ML estimates

Crystal; Space group; Method; Elastic tensor component C66 [GPa]
ScCo2B2; I4/mmm; ML-r2SCAN; 205.8
TbNSi; Pnma; ML-r2SCAN; 83.2
Rh₂RuSr; P4/mmm; ML-r2SCAN; 56.2
Sn₂Zn₆Sm; P4/mmm; ML-r2SCAN; 20.9
Ir₃SiC; Cmcm; ML-r2SCAN; 134.6
Ti3InAl2; P4/mmm; ML-r2SCAN; 58.9
Pd₂NiSr₂; Immm; ML-r2SCAN; 38.4
Al₃Zn₂Sr₃; C2/m; ML-r2SCAN; 30.7